compound, symmetry, functional, result
Hg2 In1 K1 S4, I-42m, ML-DFT (r2SCAN), net magnetization 0.000 μB/atom
F6 Li1 Sb1, P-1, ML-r2SCAN+U, stiffness coefficient c33 60 GPa
Pb(001) on top of CrB-structured VB(111), -, ML-r2SCAN+rVV10, metal–substrate distance 2.14 Å
C2 Ge1 O4, C2/c, ML-r2SCAN+rVV10 shifted to the HSE06 gap, ideal solar cell efficiency for a 0.5 μm thick absorber with direct absorption only 0.1 %
Ca1 Y2 Zn3, C2/m, ML-DFT (r2SCAN), ⟨ε2^inter⟩ (800–2500 nm) 39.0
Lu8C3ON4, R-3m, ML-DFT (r2SCAN), worst-axis ρ0λ 48.3 ×10⁻¹⁶ Ω m²
Zn4Ni9Ge6Pd15Au6, R-3, ML-DFT (r2SCAN), lowest free-carrier plasma energy 3.09 eV
O10 S2 Sr6 Zr3, P21/c, ML-DFT (r2SCAN), polaron binding energy for holes 247 meV